| compound | space group | system | method | remark | result |
|---|---|---|---|---|---|
| PmPd2Tl | Fm-3m | - | ML-r2SCAN | - | bulk modulus 101 GPa |
| monoclinic BiCaS$_2$Br | No. 12 | - | ML-r2SCAN+rVV10 | - | hole mass 1.68 m_e |
| rhombohedral lanthanum nickel oxide La$_3$NiO$_4$ | No. 166 | - | ML-PBEsol | - | predicted band gap 0.00 eV |
| BL V$_2$NiSe$_6$ | - | - | ML-r2SCAN+rVV10 | this method failed a lab check | work of separation 0.365 J/m² |
| rhombohedral yttrium scandium oxide Y$_3$ScO$_6$ | No. 148 | chlorine substitutional on oxygen, at the allowed chemical potentials that minimize its formation energy | ML-r2SCAN with HSE06 band edges | further charges may be stable | formation energy with Fermi level in mid gap -0.17 eV |
| trigonal Ta-Ru compound TaRu$_2$ | No. 164 | - | ML-r2SCAN | - | formation energy -0.17 eV/atom |
| Zr in Ti at 900 K | - | - | ML-r2SCAN | - | free energy of segregation to grain boundaries -0.16 eV |
| monoclinic yttrium molybdenum oxide Y$_2$MoO$_6$ | No. 15 | neutral molybdenum vacancy, Mo-rich conditions | ML-r2SCAN | - | formation energy 12.43 eV |
| rhombohedral potassium magnesium molybdenum oxide K$_2$MgMo$_3$O$_8$ | No. 160 | - | ML-r2SCAN | - | predicted band gap 1.17 eV |
| amorphous zinc aluminum lanthanum oxide (Al/(Zn+Al+La) = 0.36, La/(Zn+Al+La) = 0.26) | - | - | an ML model of a learned potential | - | density 4.46 g/cm³ |
| Pt3Sn(111) on C(110) (diamond structure) | - | - | ML-r2SCAN+rVV10 with HSE06 band edges | - | electron barrier 4.10 eV |
| Ra16Sr8Si7GeO8 | P4/mmm | - | ML-r2SCAN+rVV10 | - | formation energy -1.39 eV/atom |
| a-W$_{0.79}$Mg$_{0.13}$Al$_{0.08}$O$_x$ | - | - | ML-r2SCAN+rVV10 | a learned potential made the glass | formation energy -2.36 eV/atom |
| MgHgGe2As4 | I-4 | (102) surface | ML-r2SCAN+rVV10 | - | surface energy 0.70 J/m2 |
| amorphous Hf0.8Nb0.2O2.1 on GaN | - | - | ML-r2SCAN with hybrid band edges | a learned potential made the glass; this method failed a lab check | electron barrier 1.33 eV |
| triclinic sodium tin selenide Na$_5$Sn$_2$Se$_5$ | No. 2 | - | ML-r2SCAN+rVV10 | - | formation energy -0.98 eV/atom |